All results below come from a machine-learned surrogate that estimates what the named method would give; none is a calculation or measurement. Some random noise has been added.

The surrogate r2SCAN prediction for the energy of segregation (dopant at the optimal interface site minus dopant in the semiconductor) of the W_i defect at the buried interface of YIn-covered Si(111) (remark: an idealized interface) is -1.3 eV.
We consider the amorphous CaO/Si(001) heterointerface hosting Ru at an interstitial site (remark: an idealized interface; a learned potential made the glass), for which the surrogate r2SCAN segregation energy per atom (most stable interface position minus a position inside the semiconductor) is 0.0 eV.
Result for Bi at a site normally held by Cd as a nearest neighbour of a vacancy on the Cd sublattice in zinc-blende CdTe (remark: all defects neutral), surrogate HSE06 level, binding energy: 1.8 eV.
The interfacial dopant segregation energy for the Al_i defect at the interface of SiGe(110) with an overlayer of Sc3Si5 (AlB2 type with ordered vacancies) (remark: an idealized interface), according to surrogate r2SCAN, is -2.4 eV.
With exchange and correlation described by surrogate HSE06, the neutral-pair binding energy (positive when the pair is more stable than its separate neutral parts) for a defect pair in SiGe with substitutional Sc on the Si site next to a single F interstitial is about 1.6 eV.
Using surrogate HSE06, we find that the pair binding energy for substitutional Y on the Ge site and substitutional Cr on the Ge site in adjacent positions in the SiGe lattice (remark: all defects neutral) is 1.1 eV.
Entry for Mo at a site normally held by Ga paired with one F atom in an interstitial position at nearest-neighbour distance in GaP: surrogate HSE06 pair binding strength (energy by which the neutral pair lies below its separate neutral constituents) = 1.7 eV.
